KLuMg6Se2S6 in P-3m1, K migration by the interstitial mechanism, charge: 1, path: the easiest by ML-r²SCAN on a learned potential's paths -> migration energy barrier 0.5 eV
rhombohedral Cu3TaPoS3 in #160, V_Cu migration, ion charge: 1, path: the easiest by ML-r²SCAN on a learned potential's paths -> migration energy barrier 0.8 eV